Q: What does ML-r²SCAN give for a (021)-oriented Mn2NiPt3 surface in Cmmm, No. 65?
A: The surface energy is 2.13 J m-2.

Q: What does ML-optB86b-vdW give for a (0001)-oriented manganese diselenide surface in P-3m1, No. 164?
A: The surface energy is 0.17 J m-2.

Task: estimate the ML-r²SCAN result for a (100)-oriented Tl2Sb2O(PO4)2 surface in C2/c, No. 15.
Answer: surface energy 0.13 J m-2

Q: What does ML-r²SCAN+rVV10 give for a (111)-oriented TlBi3Te2I6 surface in C2, No. 5?
A: The surface energy is 0.21 J m-2.

Task: estimate the ML-r²SCAN+rVV10 result for a (3-2-12)-oriented Pd3AuBi8 surface in R-3, No. 148.
Answer: surface energy 0.76 J m-2

Q: What does ML-r²SCAN+rVV10 give for a (023)-oriented Zr2Ti2InC2 surface in Cmcm, No. 63?
A: The surface energy is 2.22 J m-2.

Task: estimate the ML-r²SCAN result for a (10-10)-oriented Zr4SiC2 surface in P63/mmc, No. 194.
Answer: surface energy 1.80 J m-2

Q: What does ML-r²SCAN give for a (211)-oriented Ca4Os7Ga6 surface in Im-3m, No. 229?
A: The surface energy is 1.24 J m-2.

Task: estimate the ML-r²SCAN result for a (010)-oriented Ti7WGeO surface in C2221, No. 20.
Answer: surface energy 2.09 J m-2

Q: What does ML-r²SCAN give for a (010)-oriented CaAl16Si3Ni11 surface in Amm2, No. 38?
A: The surface energy is 1.52 J m-2.

Q: What does ML-r²SCAN give for a (001)-oriented TiPd surface in P4/nmm, No. 129?
A: The surface energy is 1.73 J m-2.

Q: What does ML-r²SCAN give for a (100)-oriented In4NiP surface in P4/mcc, No. 124?
A: The surface energy is 0.49 J m-2.

Task: estimate the ML-r²SCAN result for the (211) surface of TiO2 in Pbca.
Answer: surface energy 1.05 J m-2

Q: What does ML-r²SCAN give for a (11-20)-oriented Rb3Sc(OH)6 surface in R-3c, No. 167?
A: The surface energy is 0.26 J m-2.

Task: estimate the ML-r²SCAN result for a (103)-oriented gallium(III) selenide surface in I-42d, No. 122.
Answer: surface energy 0.46 J m-2

Task: estimate the ML-r²SCAN+rVV10 result for a (130)-oriented Ti3Se surface in Cmcm, No. 63.
Answer: surface energy 1.79 J m-2

Task: estimate the ML-r²SCAN result for a (101)-oriented LaAlGeO5 surface in C2/c, No. 15.
Answer: surface energy 1.17 J m-2

Task: estimate the ML-r²SCAN result for a (20-23)-oriented Ca2Co2Br surface in P63/mmc, No. 194.
Answer: surface energy 0.73 J m-2

Task: estimate the ML-r²SCAN result for a (0001)-oriented MnPd2 surface in P-3m1, No. 164.
Answer: surface energy 1.35 J m-2

Task: estimate the ML-r²SCAN result for a (100)-oriented Y5As2S surface in P21/c, No. 14.
Answer: surface energy 0.98 J m-2

Q: What does ML-r²SCAN give for a (001)-oriented Ni3Au2 surface in P-1, No. 2?
A: The surface energy is 0.98 J m-2.

Task: estimate the ML-r²SCAN result for a (11-20)-oriented Zr3Zn7Pt7Rh14O43 surface in R3m, No. 160.
Answer: surface energy 1.62 J m-2

Task: estimate the ML-r²SCAN result for the (11-2) surface of Ca2GaSbO6 in P21/c.
Answer: surface energy 1.45 J m-2

Task: estimate the ML-r²SCAN result for the (100) surface of HfNiGa in Pnma.
Answer: surface energy 2.14 J m-2

Task: estimate the ML-r²SCAN result for a (010)-oriented Hf2Te9Tc surface in Pmm2, No. 25.
Answer: surface energy 0.08 J m-2

Task: estimate the ML-r²SCAN result for a (110)-oriented RbPd4Sb12 surface in Im-3, No. 204.
Answer: surface energy 0.48 J m-2

Task: estimate the ML-r²SCAN+rVV10 result for a (012)-oriented Lu10Zr3Ga7 surface in Pmma, No. 51.
Answer: surface energy 1.65 J m-2

Task: estimate the ML-r²SCAN+rVV10 result for the (20-1) surface of Hg4P7N in C2.
Answer: surface energy 0.50 J m-2

Task: estimate the ML-r²SCAN+rVV10 result for a (031)-oriented La4SbSe2S surface in Imma, No. 74.
Answer: surface energy 0.81 J m-2

Q: What does ML-r²SCAN give for the (20-21) surface of Cr2RhN in P-6m2?
A: The surface energy is 2.22 J m-2.

Q: What does ML-r²SCAN give for the (111) surface of Sc3TiO6 in Ia-3?
A: The surface energy is 1.07 J m-2.

Task: estimate the ML-r²SCAN result for a (110)-oriented Ca2LaCuZn8 surface in I4/mmm, No. 139.
Answer: surface energy 0.97 J m-2